Machine-learning estimates for materials that may not exist:

Crystal; Space group; System; Functional; Ionization potential (IP) [eV]
lanthanum gallate; Pnma, No. 62; (121) slab; ML-r²SCAN; 6.4